# Predictions of a model fitted to DFT for real and hypothetical materials

MgFe2Al9 (space group P6/mmm), Mg and Fe on each other's sites, charge: 0 by ML-r2SCAN => energy to exchange two nearby atoms 2.3 eV
rhombohedral La₂TeI₂ (space group R3̄m) by ML-HSE06 => predicted band gap 0.0 eV
C11H10BaF2IN2 (space group P-1) by ML-r²SCAN+rVV10 => mean electron effective mass 7 m_e
V₃Pt–CdS(101̄0) interface by ML-r²SCAN with HSE06 band edges (remark: this method failed a lab check) => electron barrier 0.2 eV
trigonal hafnium diselenide (space group P3̄m1), F_{Se} center by ML-HSE06 (remark: further charges may be stable) => transition level above valence band (+1/0) 1.1 eV
Mn9Ga3Ni4O24 (space group Pm) by ML-r2SCAN => static dielectric constant 13
monoclinic Na₃Sr₃Sc₃SSe₈(313) surface (space group Cm) by ML-r2SCAN => surface energy 0.4 J/m2
a-Si₀.₆₈B₀.₂₄Al₀.₀₈O₁.₅₂₈N₀.₂₀₈ by ML-r²SCAN+rVV10 (remark: a learned potential made the glass) => Young's modulus 70 GPa
NiZn on β-Ga2O3(-201) by ML-r²SCAN with HSE06 band edges (remark: this method failed a lab check) => electron barrier 0.4 eV
orthorhombic CaIn₂Si₃ (space group Immm) by ML-r2SCAN => plasma frequency 4.1 eV
tetragonal CaGe₄Sn₂(110) surface (space group I4/mcm) by ML-r2SCAN => work function 3.8 eV
orthorhombic HgTa₂O₆ (space group Pbcn) by ML-r²SCAN+rVV10 => hole mass 2.6 m_e
hexagonal ErNi₃Ga₂(303̄1) surface (space group P6̄2m) by ML-RPBE => adsorption energy of CO by RPBE -1.7 eV
rhombohedral GdAlCl₄ (space group R3) by ML-r2SCAN => formation energy -2.0 eV/atom
AuV on amorphous SiO2 by ML-r2SCAN (remark: a learned potential made the glass) => unrelaxed work of separation 0.3 J/m²
monoclinic C₆H₁₀CdN₄O₈S₂ (space group P2₁/c) by ML-r²SCAN+rVV10 => mean electron effective mass 6 m_e
triclinic ScAgGeBi₂Te₆ (space group P1̄) by ML-r²SCAN+rVV10 => formation energy -0.4 eV/atom
a-Zr₀.₆₃B₀.₃₇O₁.₁₈₉N₀.₄₁₈ by ML-r²SCAN with HSE06's shift (remark: a learned potential made the glass; this method failed a lab check) => predicted Tauc gap 3.8 eV
β-Al₀.₅In₀.₂₅Ga₁.₂₅O₃–β-(AlₓGa₁₋ₓ)₂O₃ (x = 0.375) heterointerface, coherently strained to (2̄01)-oriented β-Al₀.₅Ga₁.₅O₃ by an ML model of a dielectric-dependent hybrid + spin-orbit coupling (remark: this method failed a lab check) => electron barrier from the first layer into the second 0.3 eV
triclinic K₂GeSe₃ (space group P1̄), Sb_{Ge} center by ML-DD-RSH-CAM (remark: further charges may be stable) => transition level above valence band (0/-1) 2.2 eV
rhombohedral Co₃Au₃Ge₁₀P₁₂(112̄3) surface (space group R3m) by ML-r²SCAN+rVV10 => surface energy 1.2 J/m2
orthorhombic ZnBe₃Te₄ (space group Pmn2₁) by ML-r2SCAN => shear modulus 36 GPa
Ni2(OH)3Cl (space group P21/m) by ML-r²SCAN+rVV10 => mean electron effective mass 7 m_e
AuSb2 on ZnO(10-10) by ML-r2SCAN => interface energy 1.1 J/m²
orthorhombic La₂TbGe₃ (space group Cmcm) by ML-r2SCAN => shear modulus 44 GPa
GaAs₁₋ₓSbₓ (x = 0.875)–InₓAl₁₋ₓAs (x = 0.3125) heterointerface, coherently strained to (001)-oriented InP by ML-HSE06 + spin-orbit coupling (remark: this method failed a lab check) => electron barrier from the first layer into the second 0.0 eV
triclinic SrCdTeS (space group P1̄), Cdᵢ center by ML-r²SCAN with HSE06 band edges (remark: further charges may be stable) => transition level above valence band (0/-1) 2.1 eV
a-Ge₃₀Sb₂₈S₂₇Te₁₅ by ML-r²SCAN with HSE06's shift (remark: a learned potential made the glass; this method failed a lab check) => predicted Tauc gap 0.5 eV
Na2Ti3O7-type lithium trititanate by ML-r2SCAN => electronic permittivity by r2SCAN 4.5
CsKMnAs2O6 (space group P21) by ML-r²SCAN+U => hole mass 22 m_e
rhombohedral PdPt₃S₈(101̄4) surface (space group R3̄m) by ML-r²SCAN+rVV10 => ionization energy 5.8 eV
Pb4Te3 (space group R-3m) by ML-HSE06 => predicted band gap 0.0 eV